Machine-learning estimates (not calculations).

crystalline Mo3WN4/a-HfO2, interfacial oxygen 7 nm⁻² | ML-r2SCAN (remark: a learned potential made the glass; this method failed a lab check) | EWF: 5.35 eV
BeMn/a-ZrO2 | ML-r2SCAN (remark: a learned potential made the glass; this method failed a lab check) | EWF: 3.87 eV
W3Ca/a-Al2O3 | ML-r2SCAN (remark: a learned potential made the glass; this method failed a lab check) | EWF: 3.29 eV
largely disordered CdSc/a-ZrO2, interfacial oxygen 7 nm⁻² | ML-r2SCAN (remark: a learned potential made the glass; this method failed a lab check) | EWF: 3.52 eV
crystalline Nb3AlN4/a-HfO2, interfacial oxygen 2 nm⁻² | ML-r2SCAN (remark: a learned potential made the glass; this method failed a lab check) | EWF: 3.92 eV
Cr3Ti/a-HfO2 | ML-r2SCAN (remark: a learned potential made the glass; this method failed a lab check) | EWF: 3.76 eV
crystalline Zr3WN4/a-HfO2 | ML-r2SCAN (remark: a learned potential made the glass; this method failed a lab check) | EWF: 3.95 eV
Re3Ru on amorphous ZrO2 with 4.5 O/nm² between them | ML-r2SCAN (remark: a learned potential made the glass; this method failed a lab check) | EWF: 4.61 eV
crystalline Pd on amorphous Al2O3 | ML-r2SCAN (remark: a learned potential made the glass; this method failed a lab check) | EWF: 5.33 eV
crystalline V3TaN4 on amorphous HfO2 | ML-r2SCAN (remark: a learned potential made the glass; this method failed a lab check) | EWF: 3.81 eV
largely disordered CaMg/a-HfO2, interfacial oxygen 7 nm⁻² | ML-r2SCAN (remark: a learned potential made the glass; this method failed a lab check) | EWF: 3.32 eV
CoY on amorphous Al2O3 | ML-r2SCAN (remark: a learned potential made the glass; this method failed a lab check) | EWF: 3.29 eV
crystalline AlYN2/a-Al2O3 | ML-r2SCAN (remark: a learned potential made the glass; this method failed a lab check) | EWF: 3.52 eV
Ru3La/a-HfSiO4 | ML-r2SCAN (remark: a learned potential made the glass; this method failed a lab check) | EWF: 3.78 eV
Pt3Cu/a-HfO2 | ML-r2SCAN (remark: a learned potential made the glass; this method failed a lab check) | EWF: 4.93 eV
Y3Zr/a-HfO2 | ML-r2SCAN (remark: a learned potential made the glass; this method failed a lab check) | EWF: 3.31 eV
NbTi/a-ZrO2 | ML-r2SCAN (remark: a learned potential made the glass; this method failed a lab check) | EWF: 3.83 eV
Cr3La on amorphous HfO2 | ML-r2SCAN (remark: a learned potential made the glass; this method failed a lab check) | EWF: 3.35 eV
Co3Ga/a-HfO2 | ML-r2SCAN (remark: a learned potential made the glass; this method failed a lab check) | EWF: 4.15 eV
crystalline Ti on amorphous ZrO2 with 7 O/nm² between them | ML-r2SCAN (remark: a learned potential made the glass; this method failed a lab check) | EWF: 3.60 eV
HfLu/a-ZrO2, interfacial oxygen 2 nm⁻² | ML-r2SCAN (remark: a learned potential made the glass; this method failed a lab check) | EWF: 3.52 eV
RhNi/a-HfO2 | ML-r2SCAN (remark: a learned potential made the glass; this method failed a lab check) | EWF: 4.53 eV
SnCo on amorphous ZrO2 | ML-r2SCAN (remark: a learned potential made the glass; this method failed a lab check) | EWF: 4.33 eV
crystalline HfMoC2 on amorphous HfSiO4 with 2 O/nm² between them | ML-r2SCAN (remark: a learned potential made the glass; this method failed a lab check) | EWF: 4.62 eV
Ba3Au/a-ZrO2 | ML-r2SCAN (remark: a learned potential made the glass; this method failed a lab check) | EWF: 3.54 eV
crystalline Mo3ScN4 on amorphous ZrO2 | ML-r2SCAN (remark: a learned potential made the glass; this method failed a lab check) | EWF: 3.72 eV
Sc3Ir/a-Al2O3, interfacial oxygen 2 nm⁻² | ML-r2SCAN (remark: a learned potential made the glass; this method failed a lab check) | EWF: 3.42 eV
NiPd on amorphous Al2O3 | ML-r2SCAN (remark: a learned potential made the glass; this method failed a lab check) | EWF: 4.80 eV
PdW on amorphous Al2O3 | ML-r2SCAN (remark: a learned potential made the glass; this method failed a lab check) | EWF: 4.53 eV
Zn3Mo/a-Al2O3 | ML-r2SCAN (remark: a learned potential made the glass; this method failed a lab check) | EWF: 3.88 eV
largely disordered HfV/a-Al2O3, interfacial oxygen 2 nm⁻² | ML-r2SCAN (remark: a learned potential made the glass; this method failed a lab check) | EWF: 3.51 eV
Au3Pt/a-Al2O3 | ML-r2SCAN (remark: a learned potential made the glass; this method failed a lab check) | EWF: 5.19 eV